formula; method; valence offset (film less substrate) [eV]
Ba2ZnN2 (001) (I4/mmm)/Mg2Si (110) (Fm-3m) heterostructure; ML-r²SCAN+rVV10 with HSE06 band edges; -0.01